formula; symmetry; method; elastic constant (C13) [GPa]
Zr2BiN; P63/mmc; ML-r2SCAN meta-GGA; 109
orthorhombic Cs2GeAs2; Ibam, #72; ML-r2SCAN+rVV10; 10
Na4Li2Pu3F18; P-31m; ML-r2SCAN+U; 33
CsGa3Te4; P2/m; ML-r2SCAN meta-GGA; 9
orthorhombic Y3GeS6; Cmc21, #36; ML-r2SCAN+rVV10; 46
Ra3Ni3S2O12; C2/m; ML-r2SCAN meta-GGA; 43
Hf3Ti2InGa4; P4/mbm; ML-r2SCAN meta-GGA; 85
triclinic C20H12Sr3S2O12; P-1, #2; ML-r2SCAN+rVV10; 23
rhombohedral V3Mn2Ga2; R-3m, #166; ML-r2SCAN meta-GGA; 35
tetragonal BaCu2AsP; I4mm, #107; ML-r2SCAN meta-GGA; 53
rhombohedral Cr3Re2C4; R3m, #160; ML-r2SCAN meta-GGA; 157
tetragonal NaBa4Al2B8O18F3; P42nm, #102; ML-r2SCAN meta-GGA; 49
hexagonal La3In3PdAg2; P-62m, #189; ML-r2SCAN meta-GGA; 58
tetragonal Mn6AlIr; P4/mmm, #123; ML-r2SCAN meta-GGA; 86
hexagonal Ac3AgSnSe7; P63, #173; ML-r2SCAN+rVV10 and r2SCAN; 40
YbRhGe; Pnma; ML-r2SCAN meta-GGA; 82
trigonal Sr3Ga2WO9; P-3m1, #164; ML-r2SCAN+U; 98
tetragonal Y2Pt4Zn3Sn; P-4m2, #115; ML-r2SCAN meta-GGA; 119
Mg7In3P2; Cmmm; ML-r2SCAN meta-GGA; 33
orthorhombic MnRhSO6; Pccn, #56; ML-r2SCAN+U; 79
triclinic RbTlHNb3O10; P-1, #2; ML-r2SCAN meta-GGA; 41
Y5Cr2C7; Cmmm; ML-r2SCAN meta-GGA; 61
La2Cu4GaSn3; P-4m2; ML-r2SCAN meta-GGA; 72
tetragonal Ti4RhPd; P4/mmm, #123; ML-r2SCAN meta-GGA; 130
tetragonal Ba2MgAu4Ge3; P-4m2, #115; ML-r2SCAN meta-GGA; 58
monoclinic HfSc7Ta2As2Se4; P2/m, #10; ML-r2SCAN meta-GGA; 63
orthorhombic Hf4ZnGa5SnAu; Pmmm, #47; ML-r2SCAN meta-GGA; 83
hexagonal Ti4C2BiO; P-6m2, #187; ML-r2SCAN meta-GGA; 107
monoclinic BaSb2Al4O12; C2/c, #15; ML-r2SCAN meta-GGA; 86
rhombohedral BiIn2Te4; R-3m, #166; ML-r2SCAN meta-GGA; 18
Nb2PdTe6; C2/m; ML-r2SCAN meta-GGA; 18
monoclinic C6H2O2I4; P21/c, #14; ML-r2SCAN+rVV10; 9